Machine-learning estimates for real and hypothetical materials (not simulated directly)

We ran ML-HSE06 with spin–orbit coupling on In0.5Al0.1875Ga0.3125As/GaSb on InP(001) (remark: this method failed a lab check) and found that its conduction-band edge of the second layer above that of the first layer is 0.70 eV.

When the GaAs/InAsP (P content 25%) interface, strained to GaSb (110) is calculated with ML-HSE06 with spin–orbit coupling (remark: this method failed a lab check), the conduction-band edge of the second layer above that of the first layer is 0.12 eV.

We ran ML-HSE06 with spin–orbit coupling on In0.375Al0.625Sb/MgSe0.125Te0.875 on InAs0.1875Sb0.8125(110) (remark: this method failed a lab check) and found that its conduction-band edge of the second layer above that of the first layer is 0.43 eV.

When the In₀.₆₈₇₅Al₀.₀₆₂₅Ga₀.₂₅As₀.₆₂₅P₀.₃₇₅/Si₀.₇₁₈₇₅Ge₀.₁₅₆₂₅Sn₀.₁₂₅ interface, strained to Ge (001) is calculated with ML-HSE06 with spin–orbit coupling (remark: this method failed a lab check), the conduction-band edge of the second layer above that of the first layer is 0.00 eV.

When the Ge/InAlP (In content 68.75%) interface, strained to Si₀.₈₁₂₅Ge₀.₁₈₇₅ (001) is calculated with ML-HSE06 with spin–orbit coupling (remark: this method failed a lab check), the conduction-band edge of the second layer above that of the first layer is 0.03 eV.

When the AlGaAs (Al content 93.75%)/InGaSb (In content 12.5%) interface, strained to InP (110) is calculated with ML-HSE06 with spin–orbit coupling (remark: this method failed a lab check), the conduction-band edge of the second layer above that of the first layer is -0.06 eV.

We ran ML-HSE06 with spin–orbit coupling on the CdMgSe (Cd content 50%)/InAsP (P content 56.25%) interface, strained to AlAs₀.₆₈₇₅Sb₀.₃₁₂₅ (001) (remark: this method failed a lab check) and found that its conduction-band edge of the second layer above that of the first layer is -0.35 eV.

When GaAs0.4375Sb0.5625/Al0.5Ga0.5P0.625Sb0.375 on In0.6875Ga0.3125As(001) is calculated with ML-HSE06 with spin–orbit coupling (remark: this method failed a lab check), the conduction-band edge of the second layer above that of the first layer is 0.16 eV.